Surrogate-model predictions

{"formula": "Cmcm Fe3Al2Si4(001) on Pm-3m TiIr3(110)", "xc": "surrogate r2SCAN+rVV10", "work of separation W_sep [J/m2]": 5.33}
{"formula": "L21 Co2MnGe(110)/rhombohedral NaInSe2(10-14) junction", "xc": "surrogate r2SCAN+rVV10", "remark": "this method failed a lab check: work of separation", "work of separation W_sep [J/m2]": 1.2}
{"formula": "cubic TiN(100)/cubic PmPo(100) junction", "xc": "surrogate r2SCAN+rVV10", "work of separation W_sep [J/m2]": 1.06}
{"formula": "tetragonal CuAu(101)/tetragonal Sr4P2O(101) junction", "xc": "surrogate r2SCAN+rVV10", "remark": "this method failed a lab check: work of separation", "work of separation W_sep [J/m2]": 1.43}
{"formula": "P63/mcm Zr5Al3C(10-10) on F-43m TiPtGe(100)", "xc": "surrogate r2SCAN+rVV10", "remark": "this method failed a lab check: work of separation", "work of separation W_sep [J/m2]": 3.04}
{"formula": "Fm-3m Pt(100) on R-3m SnSb2Te4(0001)", "xc": "surrogate r2SCAN+rVV10", "remark": "this method failed a lab check: work of separation", "work of separation W_sep [J/m2]": 2.03}
{"formula": "NaCl-type ErAs(100)/orthorhombic Nb3B4(001) junction", "xc": "surrogate r2SCAN+rVV10", "work of separation W_sep [J/m2]": 2.45}
{"formula": "Na(110) on a S-terminated Ti2SC(0001) (211 MAX structure) substrate", "xc": "surrogate r2SCAN+rVV10", "remark": "this method has passed no lab check, and failed one on pairs that react", "work of separation W_sep [J/m2]": 1.7}
{"formula": "In(101) on ZrSi(210) (FeB structure)", "xc": "surrogate r2SCAN+rVV10", "remark": "this method has passed no lab check, and failed one on pairs that react", "work of separation W_sep [J/m2]": 1.67}
{"formula": "orthorhombic BaPd(010)/hexagonal BeO(10-10) junction", "xc": "surrogate r2SCAN+rVV10", "remark": "this method failed a lab check: work of separation", "work of separation W_sep [J/m2]": 0.82}
{"formula": "tetragonal MoO2(100)/cubic CoSi2(110) junction", "xc": "surrogate r2SCAN+rVV10", "work of separation W_sep [J/m2]": 1.9}
{"formula": "cubic Laves phase NdPt2(111)/hexagonal WC(10-10) junction", "xc": "surrogate r2SCAN+rVV10", "work of separation W_sep [J/m2]": 3.72}